| crystal | functional | remark | electron barrier [eV] |
|---|---|---|---|
| monoclinic ZrO2(11-1) with a Zr(0001) overlayer | ML-r2SCAN+rVV10 with HSE06 band edges | this method failed a lab check | 0.81 |